a-SrAlScOx (Sr:Al:Sc = 59:28:13)
functional: ML-DFT (r2SCAN)
remark: a learned potential made the glass
formation energy: -3.1 eV/atom

a-AlSiTiOx (Al:Si:Ti = 54:24:22)
functional: ML-DFT (r2SCAN)
remark: a learned potential made the glass
formation energy: -3.1 eV/atom